Surrogate-model predictions

| Formula | Functional | Remark | Result |
|---|---|---|---|
| I41/amd WB(001) on Pm-3n Mo3Ge(100) | ML-r2SCAN+rVV10 | - | interface separation energy 4.06 J/m2 |
| P4/nmm AcOCl(001) on F-43m GaSb(100) | ML-r2SCAN+rVV10 | - | interface separation energy 0.53 J/m2 |
| hexagonal TaS2(0001) deposited on rhombohedral ZnGeO3(0001) | ML-r2SCAN+rVV10 | this method failed a lab check: work of separation | interface separation energy 0.52 J/m2 |
| monoclinic HfO2(11-1) deposited on trigonal Tm2O2S(0001) | ML-r2SCAN+rVV10 | - | interface separation energy 1.54 J/m2 |
| Mo(110)/CrB-structured TaB(111) interface | ML-r2SCAN+rVV10 | this method has passed no lab check, and failed one on pairs that react | work of interfacial separation per unit area 5.08 J/m2 |
| Pm-3m ErMg(110) on P6322 Ni3N(11-21) | ML-r2SCAN+rVV10 | - | interface separation energy 3.83 J/m2 |
| Pm-3m YMg(110) on P63/mmc Ti2GaN(0001) | ML-r2SCAN+rVV10 | - | interface separation energy 3.08 J/m2 |
| cubic AgBr(111) deposited on fluorite ThO2(111) | ML-r2SCAN+rVV10 | - | interface separation energy 0.55 J/m2 |